Estimates for ideal, clean interfaces

formula & method & remark & ideal work of separation [J m-2] \\
\hline
Fe(110)–α-cristobalite-structured SiO$_{2}$(001) interface & estimated r2SCAN+rVV10 & this method failed a lab check: a work of adhesion's change between two substrates & 2.33 \\
BaAg$_{5}$(10-10)/NbB$_{2}$(10-11) interface & estimated r2SCAN+rVV10 & - & 1.71 \\
tetragonal PbTiO$_{3}$(100)/CaMg$_{2}$Bi$_{2}$(0001) interface & estimated r2SCAN+rVV10 & - & 1.33 \\
Cr(110)/IrF$_{3}$(10-14) interface & estimated r2SCAN+rVV10 & this method failed a lab check: work of separation & 4.69 \\
I41/amd TbAsO4(100) on P42/mnm SnO2(110) & estimated r2SCAN+rVV10 & - & 1.18 \\
ScPt$_{3}$(111)/SiO$_{2}$(101) [P4$_{1}$2$_{1}$2] interface & estimated r2SCAN+rVV10 & this method failed a lab check: work of separation & 2.54 \\
Ir$_{4}$Si$_{5}$(001)/hexagonal NbN(10-10) interface & estimated r2SCAN+rVV10 & - & 2.66 \\
Pt3Sn(111) on IrO2(100) (rutile structure) & estimated r2SCAN+rVV10 & this method has passed no lab check, and failed one on pairs that react & 2.35 \\